Surrogate-model predictions

Crystal & Functional & Remark & Result \\
\hline
hcp Os(0001) on top of chalcopyrite CaGeN2(001) & ML-r2SCAN+rVV10 & this method failed a lab check: work of separation & work per unit area to separate the interface into two free surfaces 2.87 J m⁻² \\
P63mc ZnO(11-20) on Pbca HfO2(011) & ML-r2SCAN+rVV10 & - & work per unit area to separate the interface into two free surfaces 1.58 J m⁻² \\
δ-NbN(100) on top of tetragonal Hf3Te2(001) & ML-r2SCAN+rVV10 & - & work per unit area to separate the interface into two free surfaces 0.83 J m⁻² \\
I4/mcm Ni2B(101) on I4/mcm Mo5Si3(100) & ML-r2SCAN+rVV10 & - & work per unit area to separate the interface into two free surfaces 4.67 J m⁻² \\
fcc Ag(111) on top of cubic CsPbBr3(100) & ML-r2SCAN+rVV10 & this method failed a lab check: work of separation & work per unit area to separate the interface into two free surfaces 0.59 J m⁻² \\
Pm-3m LuMg(100) on C2/m CoGe(110) & ML-r2SCAN+rVV10 & - & work per unit area to separate the interface into two free surfaces 3.58 J m⁻² \\
Fe(110) on top of Sn-terminated 211 MAX-structured Ti2SnC(0001) & ML-r2SCAN+rVV10 & this method has passed no lab check, and failed one on pairs that react & reversible work per unit area to separate the interface into two free surfaces 3.39 J m⁻² \\
Mo(110) on top of Y-terminated aluminium diboride-structured YB2(11−21) & ML-r2SCAN+rVV10 & this method has passed no lab check, and failed one on pairs that react & reversible work per unit area to separate the interface into two free surfaces 2.4 J m⁻² \\
P63/mmc NbSe2(0001) on Im-3m Fe(110) & ML-r2SCAN+rVV10 & - & work per unit area to separate the interface into two free surfaces 1.84 J m⁻² \\
β-Zr2N2S(0001) on top of cubic SiC2N4(111) & ML-r2SCAN+rVV10 & - & work per unit area to separate the interface into two free surfaces 1.4 J m⁻² \\
cubic ScSe(100) on top of monoclinic CoGe(001) & ML-r2SCAN+rVV10 & - & work per unit area to separate the interface into two free surfaces 2.57 J m⁻² \\
P63/mcm Hf5Ge3(10-10) on P63/mmc MoSe2(0001) & ML-r2SCAN+rVV10 & this method failed a lab check: work of separation & work per unit area to separate the interface into two free surfaces 1.51 J m⁻² \\
Im-3m Na(110) on P4132 Ta3Al2C(100) & ML-r2SCAN+rVV10 & - & work per unit area to separate the interface into two free surfaces 1.51 J m⁻² \\
Na(110) on top of Si-terminated W5Si3-structured Mo5Si3(110) & ML-r2SCAN+rVV10 & this method has passed no lab check, and failed one on pairs that react & reversible work per unit area to separate the interface into two free surfaces 1.31 J m⁻² \\
P63/mmc Ru(10-10) on P4/mmm NbRu(101) & ML-r2SCAN+rVV10 & - & work per unit area to separate the interface into two free surfaces 5.57 J m⁻² \\
β-PbF2(111) on top of trigonal BaMg2P2(0001) & ML-r2SCAN+rVV10 & - & work per unit area to separate the interface into two free surfaces 1.45 J m⁻² \\
cubic ScPt(110) on top of cubic KCl(100) & ML-r2SCAN+rVV10 & this method failed a lab check: work of separation & work per unit area to separate the interface into two free surfaces 0.4 J m⁻² \\
tetragonal LuVO4(110) on top of cubic GeTe(100) & ML-r2SCAN+rVV10 & - & work per unit area to separate the interface into two free surfaces 0.25 J m⁻² \\
monoclinic Cu2GeS3(010) on top of cubic Y2O3(110) & ML-r2SCAN+rVV10 & - & work per unit area to separate the interface into two free surfaces 1.48 J m⁻² \\
tetragonal MoSi2(101) on top of tetragonal Dy2O2Te(101) & ML-r2SCAN+rVV10 & this method failed a lab check: work of separation & work per unit area to separate the interface into two free surfaces 1.28 J m⁻² \\
trigonal SiTe2(0001) on top of monoclinic ZnWO4(110) & ML-r2SCAN+rVV10 & this method failed a lab check: work of separation & work per unit area to separate the interface into two free surfaces 0.37 J m⁻² \\
cubic KMgF3(110) on top of tetragonal Tb2O2Te(103) & ML-r2SCAN+rVV10 & - & work per unit area to separate the interface into two free surfaces 0.93 J m⁻² \\
CsCl-type NdCd(111) on top of trigonal Hf2N2S(0001) & ML-r2SCAN+rVV10 & this method failed a lab check: work of separation & work per unit area to separate the interface into two free surfaces 1.71 J m⁻² \\
Pm-3m MgPd(100) on R-3m RbHoO2(10-14) & ML-r2SCAN+rVV10 & this method failed a lab check: work of separation & work per unit area to separate the interface into two free surfaces 0.86 J m⁻² \\